Properties predicted by machine learning (not calculations)

Formula & Space group & Method & ρ$_{calc}$ [g cm⁻³] \\
\hline
As$_{4}$BeGa$_{2}$Sn & I$\bar{4}$2m & ML-HSE06 hybrid DFT & 5.21 \\
Ni$_{7}$P$_{3}$Sn$_{14}$Te$_{2}$ & P4/mmm & ML-r2SCAN meta-GGA & 7.28 \\
CsTlIn4Ga4S16 & R3m & ML-r²SCAN+rVV10 & 4.27 \\
Tm2DyTe & Cmcm & ML-r²SCAN+rVV10 & 9.4 \\